Surrogate-model predictions

[ML-HSE06] 4H-SiC, pair made of the C vacancy and P at the C position: association energy (> 0 is attractive) for (P_C–V_C) (q = +3) from P_C (q = +1) + V_C (q = +2) = -0.5 eV